compound & symmetry & system & theory & remark & result \\
\hline
hexagonal La$_{2}$Y$_{20}$Al$_{3}$Zn$_{5}$N$_{10}$ & P-6m2 & - & ML-r2SCAN & - & bulk elastic modulus 87 GPa \\
Ge$_{0.44}$Sn$_{0.35}$Si$_{0.21}$O$_{2}$ glass & - & - & ML-r²SCAN+rVV10 & a learned potential made the glass & modulus of elasticity 69 GPa \\
tetragonal ZrIrAl$_{5}$ & P4/mmm & - & ML-r2SCAN & - & shear elastic modulus 78 GPa \\
monoclinic Mo$_{2}$Rh$_{2}$Pt$_{5}$ & C2/m & - & ML-r2SCAN & - & predicted band gap 0.00 eV \\
rhombohedral RbBa$_{2}$Pt$_{8}$ & R3m & - & ML-LDA & - & predicted band gap 0.00 eV \\
(130) orthorhombic SrGeO$_{2}$S surface & Cmcm & from the bulk band edges & ML-HSE06 & - & VBM depth below vacuum 6.46 eV \\
In$_{0.5}$Ga$_{0.5}$P–GaAs$_{0.625}$P$_{0.375}$ heterointerface on AlSb(001) & - & - & ML-HSE06 + SOC & this method failed a lab check & VBO (In$_{0.5}$Ga$_{0.5}$P relative to GaAs$_{0.625}$P$_{0.375}$) -0.31 eV \\
rhombohedral Hf$_{4}$SiTe$_{4}$Ru & R3m & - & ML-r2SCAN & - & bulk elastic modulus 50.2 GPa \\